compound, space group, case, functional, remark, result
Er6Sc9AlCr3Sn3, Cmc21, -, ML-r²SCAN, -, formation energy -0.28 eV per atom
GaN (0001̄)/YSb interface, -, -, ML-r2SCAN with HSE06 band edges, this method failed a lab check, electron barrier 0.49 eV
Y6WO12, R-3, "Cr on W's site, in the growth that favours it most", ML-r2SCAN with HSE06 band edges, further charges may be stable, formation energy with Fermi level in mid gap 0.88 eV
AuIn2 on 4H-SiC(0001), -, -, ML-r²SCAN, -, interface energy 1.94 J/m²
V₆Mo₁₃N₂₀, "P3̄, #147", -, ML-r²SCAN, -, estimated band gap 0.00 eV
Zr₄GeC₂ (023) surface, "Cmcm, #63", -, ML-r²SCAN, -, work function 3.45 eV
Cu (001)–ZnTiO₃ (0001) interface, -, -, ML-r2SCAN+rVV10 with HSE06 band edges, -, electron barrier 1.83 eV
Mg5Se4S, Cc, -, ML-r²SCAN, -, mean linear thermal expansion at 300 K 5.8 ppm/K